ML estimates for materials that may not exist (not simulated directly)

ML-r²SCAN+rVV10 shifted to the HSE06 gap run on GaSbRh2Se6 in Pmmm finished: direct optical absorption onset E_onset at 1 μm⁻¹ = 1.21 eV
ML-r²SCAN+rVV10 shifted to the HSE06 gap run on Pb3Se2S2 in C2/m finished: direct optical absorption onset E_onset at 1 μm⁻¹ = 1.19 eV